Predictions of a model fitted to DFT for materials that may not exist.

monoclinic Bi<sub>4</sub>SeBr<sub>8</sub>O (space group Cc, no. 9) / ML-DFT (r2SCAN) (remark: without LO-TO splitting) / highest-frequency Γ mode without LO–TO splitting: 467 cm⁻¹
orthorhombic Zr<sub>2</sub>Th<sub>3</sub>HfGe<sub>2</sub>O<sub>16</sub> (space group Pbam, no. 55) / ML-r2SCAN+D4 (remark: without LO-TO splitting) / highest-frequency Γ mode without LO–TO splitting: 790 cm⁻¹
triclinic LaPSe<sub>2</sub>S<sub>2</sub> (space group P-1, no. 2) / ML-r2SCAN+rVV10 (remark: without LO-TO splitting) / highest-frequency Γ mode without LO–TO splitting: 573 cm⁻¹
cubic Ni<sub>18</sub>Mo<sub>2</sub>Ca<sub>3</sub> (space group Fm-3m, no. 225) / ML-DFT (r2SCAN) (remark: without LO-TO splitting) / highest-frequency Γ mode without LO–TO splitting: 330 cm⁻¹
rhombohedral ZrCdO<sub>3</sub> (space group R-3, no. 148) / ML-hybrid DFT (HSE06) (remark: without LO-TO splitting) / highest-frequency Γ mode without LO–TO splitting: 663 cm⁻¹
rhombohedral SnPt<sub>8</sub>Sr<sub>3</sub> (space group R3m, no. 160) / ML-DFT (r2SCAN) (remark: without LO-TO splitting) / highest-frequency Γ mode without LO–TO splitting: 220 cm⁻¹
trigonal Bi<sub>2</sub>Li<sub>3</sub> (space group P-3m1, no. 164) / ML-r2SCAN+rVV10 (remark: without LO-TO splitting) / highest-frequency Γ mode without LO–TO splitting: 318 cm⁻¹
monoclinic Ag<sub>2</sub>PdMo (space group C2/m, no. 12) / ML-DFT (r2SCAN) (remark: without LO-TO splitting) / highest-frequency Γ mode without LO–TO splitting: 225 cm⁻¹